Learned estimates of DFT results:

formula & theory & electron barrier [eV] \\
\hline
Ir (001) on a spinel-structured ZnAl2O4 (001) substrate & ML-r2SCAN+rVV10 with HSE06 band edges & 3.04 \\
Ga(010) on ZrO2-ended BaZrO3(001) (cubic perovskite structure) & ML-r2SCAN+rVV10 with HSE06 band edges & 1.49 \\
Bi (0001) on an antifluorite-structured Li2O (110) substrate & ML-r2SCAN+rVV10 with HSE06 band edges & 4.28 \\
Pt3Sn (111) on a calcite-structured MgCO3 (10−14) substrate & ML-r2SCAN+rVV10 with HSE06 band edges & 3.33 \\
Pd (111) on an orthorhombic perovskite-structured LaInO3 (010) substrate & ML-r2SCAN+rVV10 with HSE06 band edges & 2.51 \\
Cd (0001) on a fluorite-structured BaF2 (110) substrate & ML-r2SCAN+rVV10 with HSE06 band edges & 3.46 \\
CuZn(110) on Sc2O3(110) (bixbyite structure) & ML-r2SCAN+rVV10 with HSE06 band edges & 2.29 \\
Os (0001) on an A-type sesquioxide-structured La2O3 (0001) substrate & ML-r2SCAN+rVV10 with HSE06 band edges & 2.53 \\